However they are worded, all statements below give machine-learned estimates of the named method's results, not calculations or measurements. Some random noise has been added.

Density functional theory with ML-predicted HSE06 puts the binding energy of the complex for neutral defects (energy cost of separating the pair) for a Mn_Ge-Fe_i pair in diamond-cubic germanium at about 2.2 eV.
Based on ML-predicted HSE06, the association energy (neutral defects, positive = bound) for Co on Ge's site next to interstitial O in zinc-blende SiGe (F-43m, an ordered alloy) is estimated at 0.43 eV.
ML-predicted HSE06 interstitial detachment energy (cost of moving the added interstitial far from the cluster, all species neutral) for the complex formed when Pd at an interstitial site joins a dopant-vacancy complex of composition In4V in diamond cubic Si: 1.6 eV.
The short answer is that the ML-predicted HSE06 binding energy (positive if they attract) (between neutral defects) for a defect pair of a phosphorus-on-silicon substitution and a sulfur-on-silicon substitution in zinc-blende SiGe (chemically ordered alloy) is about 0.54 eV.
The pairing energy for neutral pair from neutral constituents (positive if bound) obtained with ML-predicted HSE06 for Ru in an interstitial position paired with a W dopant on a Ge site in zinc-blende SiGe (modeled as an ordered alloy) is about 1.5 eV.
For the (Al_i + Sn_Ge) complex in germanium (Ge), the pair binding energy (positive = bound) for neutral defects expected from ML-predicted HSE06 is 0.0 eV.
Property: pair binding energy for neutral defects (energy released on pairing); system: the bromine-ruthenium pair (Br_Ge–Ru_Si) in zinc-blende Si0.5Ge0.5 (ordered alloy); ML-predicted HSE06 value: about 1.9 eV.
In this work, the pair binding energy for neutral defects (> 0 is attractive) for a pair made of a B atom occupying a Si lattice site and a Br atom occupying a Si lattice site (B_Si–Br_Si) in zinc-blende Si0.5Ge0.5 (F-43m, ordered alloy) at the ML-predicted HSE06 level is about 1.7 eV.
Modelling the Pd(i)–La(Ge) complex in Ge (germanium) with ML-predicted HSE06, one finds that the Eb for neutral defects (positive = bound) is about 1.9 eV.
Question: For the chlorine–silver complex (Cl_i–Ag_i) in Ge, what is the pair binding energy (positive means attraction) for neutral pair from neutral constituents in ML-predicted HSE06? Answer: 1.2 eV.
ML-predicted HSE06 predicts the total neutral-cluster binding energy for a dopant-vacancy complex of composition GaTe3V in Si to be 9.7 eV.
Entry for a substitutional molybdenum dopant next to interstitial vanadium in diamond-cubic Ge: ML-predicted HSE06 complex binding energy (neutral defects, positive means attraction) = 2.4 eV.
In ML-predicted HSE06, the binding energy E_b (positive means attraction) for neutral pair from neutral constituents associated with Ba on Ge's site next to interstitial Na in diamond-cubic Ge (Fd-3m) is 2.1 eV.
For the neutral-interstitial binding energy for diamond cubic Si containing the Cl interstitial attached to a vacancy with four As on neighbouring lattice sites, the ML-predicted HSE06 value is 1.51 eV.
For Ca on Si's site next to interstitial Cr in diamond cubic Si (Fd-3m), the ML-predicted HSE06 E_bind (neutral defects, energy released on pairing) is 2.1 eV.
Result for Br on Ge's site next to Sn on Ge's site in diamond-cubic Ge (Fd-3m), ML-predicted HSE06 level, complex binding energy (energy released on pairing) for neutral pair from neutral constituents: 1.0 eV.
The association energy (neutral defects, positive means attraction) obtained with ML-predicted HSE06 for Mo on Ge's site next to vanadium on Ge's site in diamond-cubic Ge (Fd-3m) is about 2.14 eV.
For the S-Na pair (S_Ge–Na_Si) in zinc blende SiGe (atomically ordered alloy), the binding energy Eb for neutral pair from neutral constituents (positive if bound) at the ML-predicted HSE06 level of theory is 3.2 eV.
